Note: every value here is a machine-learned estimate of the named method's result; none was calculated or measured. Some random noise has been added.

For a system consisting of a cobalt interstitial defect adjacent to a palladium interstitial defect (Coᵢ–Pdᵢ) in cubic GaAs, the ML-predicted HSE E_bind (neutral defects, positive means attraction) is 0.9 eV.
System: an extra Cu atom between lattice sites at the boundary between Si(001) and a film of GdSi2 (remark: an idealized interface); functional: ML-predicted r²SCAN; dopant segregation energy: about -1.55 eV.
If ML-predicted r²SCAN+rVV10 is used for Os(0001) on PdCoO2(01-12) (delafossite type) with Mg at a coverage of 0.17 ML where the two meet (remark: this method has passed no lab check, and failed one on pairs that react), the resulting impurity-modified work of separation is 1.42 J m-2.
The entry for Sc on Si's site next to interstitial Hf in zinc-blende SiGe (F-43m, an ordered alloy) records the ML-predicted HSE pairing energy (energy released on pairing) for neutral defects as about 1.82 eV.
Here the binding energy E$_b$ (positive means attraction) for neutral defects for Mg$_{Ge}$-Co$_{Ge}$ in germanium (Ge) is given by ML-predicted HSE as 0.51 eV.
Going by ML-predicted r²SCAN+rVV10, the separation energy per unit area (after relaxation, impurity kept on the side that minimizes the energy) for Ru(0001) on B-terminated VB2(0001) (aluminium diboride type) with 1.1e15 atoms/cm² of O trapped beneath the film (remark: this method has passed no lab check, and failed one on pairs that react) should be 0.4 J m-2.
In the ML-predicted r²SCAN description of the CuAu(101)/TiSi2(010) (C49 structure) interface with C impurities at 2.4e14 cm⁻² (remark: not checked against measurements), the work of separation after relaxation is 1.93 J m-2.
In ML-predicted r²SCAN, the interfacial work of separation associated with Mo(110) deposited over F at a dose of 1.3e15 cm^-2 on Ga2O3(100) (β-gallia structure) (remark: not checked against measurements) is 0.39 J m-2.
The predicted pair binding energy (neutral defects, energy released on pairing) for Pd on Si's site next to Sr on Si's site in diamond cubic Si (Fd-3m), using ML-predicted HSE, is 2.00 eV.
The ML-predicted HSE complex binding energy (neutral pair from neutral constituents, positive = bound) for a Cl_O-Pdᵢ pair in wurtzite BeO (P6₃mc) is 0.3 eV.
The value we adopt for the ML-predicted r²SCAN+rVV10 relaxed film-substrate work of separation of the Ga(010)/Nb2O5(111) (B-type pentoxide type) junction incorporating H at an areal density of 6.0 nm^-2 (remark: this method failed a lab check: a work of adhesion's change between two substrates) is about 0.65 J m-2.
For Al substituting for Ge located at the Ge(001)/SrSi (relaxed from COD 1538529) boundary (remark: an idealized interface), the ML-predicted r²SCAN segregation energy (dopant energy at the best interface site minus that inside the semiconductor) is -0.30 eV.
Estimated segregation energy (minimum dopant energy over interface sites minus its energy within the semiconductor) for the ScGa/SiGe(001) heterointerface hosting a single Al interstitial (remark: an idealized interface) (ML-predicted r²SCAN): about -1.3 eV.
The predicted relaxed interfacial work of separation for the Co(0001)/MgGa2O4(001) (spinel type) interface with 7.9 H atoms per square nanometre (remark: this method failed a lab check: a work of adhesion's change between two substrates), using ML-predicted r²SCAN+rVV10, is about 0.7 J m-2.
The ML-predicted r²SCAN number for the work of separation (relaxed, with the impurity staying on whichever surface gives the lower energy) of Cd(0001) bonded to Ti2N(110) (anti-rutile type) with 8.3e14 atoms/cm² of O in between (remark: not checked against measurements) is 0.35 J m-2.
